A fitted model's guesses for known or invented materials (not simulated directly)

[ML-r2SCAN+D4] Ag₃Te₂ [#12]: G-modulus = 10.0 GPa
[ML-r2SCAN+rVV10] K2BaSi2Te2O12 [R-3]: G-modulus = 48.2 GPa
[ML-r2SCAN] ZrRu2IrB [P4/mmm]: G-modulus = 161 GPa
[ML-r2SCAN] EuMg₃Ge₃ [#157]: G-modulus = 35.6 GPa
[ML-r2SCAN] Ga₃Ag₃TePd₁₂Se₄I₄ [#65]: G-modulus = 14.6 GPa
[ML-r2SCAN] YPd₄AgHg [#65]: G-modulus = 43.5 GPa
[ML-r2SCAN] Zr₉Al₇V₇InPtAu₇ [#6]: G-modulus = 63 GPa
[ML-r2SCAN] SrYCu₁₀ [#47]: G-modulus = 40.5 GPa
[ML-r2SCAN] Hf35Sc5Mn32Al7Zn [Cmmm]: G-modulus = 66 GPa
[ML-r2SCAN] CoSeTi [P-6m2]: G-modulus = 63 GPa
[ML-r2SCAN] RbPuO3 [Pm-3m]: G-modulus = 71 GPa
[ML-r2SCAN] LiCu4AuSO4 [P4/nmm]: G-modulus = 22.9 GPa
[ML-r2SCAN] BaNaSi₁₁Te₃As₅ [#147]: G-modulus = 22.5 GPa
[ML-r2SCAN] LiK₃Ta₄O₁₂ [#146]: G-modulus = 83 GPa
[ML-r2SCAN] Pd₂Mo₂MgAlSi₂ [#87]: G-modulus = 75 GPa
[ML-r2SCAN] Ti₁₃Sn₈N₇ [#160]: G-modulus = 68 GPa
[ML-r2SCAN+U] SnAgF₄ [#12]: G-modulus = 12.6 GPa
[ML-r2SCAN] Ba₃RaCd₂Ge₂Se₆S₂ [#1]: G-modulus = 16.6 GPa
[ML-r2SCAN] Zr₅Ni₁₆Zn₃ [#215]: G-modulus = 78 GPa
[ML-r2SCAN] Dy₃Ni₂Ge₆Rh [#63]: G-modulus = 51 GPa
[ML-r2SCAN] Pt15InMg16 [Cm]: G-modulus = 51 GPa
[ML-r2SCAN+rVV10] KLiSO4 [Cmm2]: G-modulus = 18.5 GPa
[ML-r2SCAN] BaPuAsN [#194]: G-modulus = 36.0 GPa
[ML-r2SCAN] SnCu₂Be₃ [#164]: G-modulus = 44.3 GPa